Machine-learning estimates, not calculations

orthorhombic SnS(100)/tetragonal LaCuOSe(100) stack
functional: ML-predicted r²SCAN+rVV10
W_sep: 0.7 J/m2

CrSi2-type NbGe2(0001)/trigonal Ni2In3(0001) stack
functional: ML-predicted r²SCAN+rVV10
W_sep: 2 J/m2

tetragonal Ti5Si4(001)/cubic CdTe(110) stack
functional: ML-predicted r²SCAN+rVV10
remark: this method failed a lab check: work of separation
W_sep: 1.5 J/m2

trigonal Ge2Sb2Te5(0001)/rhombohedral LaCuO2(01-12) stack
functional: ML-predicted r²SCAN+rVV10
W_sep: 0.4 J/m2

orthorhombic Sb2Se3(100)/cubic CsAu(100) stack
functional: ML-predicted r²SCAN+rVV10
W_sep: 0.4 J/m2

P4/mmm TiAl(001) on Cmcm ZrGe2(010)
functional: ML-predicted r²SCAN+rVV10
W_sep: 4.6 J/m2

hexagonal Zr(0001)/hexagonal TaB2(0001) stack
functional: ML-predicted r²SCAN+rVV10
W_sep: 7.4 J/m2

P42/mnm CoGa3(001) on Pm-3m SrTiO3(100)
functional: ML-predicted r²SCAN+rVV10
remark: this method failed a lab check: work of separation
W_sep: 1.4 J/m2

fcc Cu(110)/cubic MgPd(100) stack
functional: ML-predicted r²SCAN+rVV10
W_sep: 3 J/m2

Fm-3m Cu(111) on R3m Ga3PO7(11-20)
functional: ML-predicted r²SCAN+rVV10
remark: this method failed a lab check: work of separation
W_sep: 1.9 J/m2

hexagonal Nb3Te4(10-10)/B2 NdCd(100) stack
functional: ML-predicted r²SCAN+rVV10
W_sep: 1.9 J/m2

hexagonal Hf5Si3(10-10)/α-CaF2(110) stack
functional: ML-predicted r²SCAN+rVV10
remark: this method failed a lab check: work of separation
W_sep: 1.3 J/m2

orthorhombic CuTe(001)/full-Heusler Co2FeAl(110) stack
functional: ML-predicted r²SCAN+rVV10
W_sep: 1.3 J/m2

tetragonal CoPt(100)/cubic TiN(100) stack
functional: ML-predicted r²SCAN+rVV10
W_sep: 2.9 J/m2

hexagonal Ti3Se4(10-10)/cubic BeSe(110) stack
functional: ML-predicted r²SCAN+rVV10
remark: this method failed a lab check: work of separation
W_sep: 1 J/m2

Fd-3m SrPd2(100) on F-43m ZnSe(100)
functional: ML-predicted r²SCAN+rVV10
remark: this method failed a lab check: work of separation
W_sep: 1.9 J/m2

monoclinic LaTaO4(001)/rhombohedral NaLuS2(10-14) stack
functional: ML-predicted r²SCAN+rVV10
W_sep: 1 J/m2

Pmmn Cu3Al(021) on Cmcm YGe(001)
functional: ML-predicted r²SCAN+rVV10
W_sep: 2.2 J/m2

hexagonal AuSn(10-10)/cubic LaSb(100) stack
functional: ML-predicted r²SCAN+rVV10
W_sep: 1 J/m2

cubic ZnGa2O4(110)/cubic CaS(100) stack
functional: ML-predicted r²SCAN+rVV10
W_sep: 1 J/m2

face-centered cubic Al(110)/β-Mn-type Mo3Al2C(110) stack
functional: ML-predicted r²SCAN+rVV10
W_sep: 3.4 J/m2

tetragonal Mo5Ge3(110)/trigonal TiTe2(0001) stack
functional: ML-predicted r²SCAN+rVV10
W_sep: 1.2 J/m2

cubic ScS(100)/cubic Cu3VS4(110) stack
functional: ML-predicted r²SCAN+rVV10
remark: this method failed a lab check: work of separation
W_sep: 0.8 J/m2

rhombohedral PdCoO2(01-12)/tetragonal GeO2(100) stack
functional: ML-predicted r²SCAN+rVV10
remark: this method failed a lab check: work of separation
W_sep: 1.3 J/m2

tetragonal Ba4Sb2O(001)/orthorhombic InPO4(011) stack
functional: ML-predicted r²SCAN+rVV10
W_sep: 1.2 J/m2

Mg(0001)/HfC(110) interface
functional: ML-predicted r²SCAN+rVV10
remark: this method has passed no lab check, and failed one on pairs that react
W_sep: 3 J/m2

bcc Cs(100)/cubic PbSe(100) stack
functional: ML-predicted r²SCAN+rVV10
remark: this method failed a lab check: work of separation
W_sep: 0.5 J/m2

Co(0001) on CoSi2(111) (fluorite structure)
functional: ML-predicted r²SCAN+rVV10
remark: this method has passed no lab check, and failed one on pairs that react
W_sep: 3.9 J/m2

orthorhombic Cr3C2(101)/2H delafossite AgAlO2(10-10) stack
functional: ML-predicted r²SCAN+rVV10
remark: this method failed a lab check: work of separation
W_sep: 2.1 J/m2

hexagonal TaS2(0001)/tetragonal SrMoO4(001) stack
functional: ML-predicted r²SCAN+rVV10
remark: this method failed a lab check: work of separation
W_sep: 0.3 J/m2

R3m NiS(02-21) on Fm-3m Co2MnSi(110)
functional: ML-predicted r²SCAN+rVV10
W_sep: 2.5 J/m2

Ag(001)/Re-terminated ReB2(0001) interface
functional: ML-predicted r²SCAN+rVV10
remark: this method has passed no lab check, and failed one on pairs that react
W_sep: 3 J/m2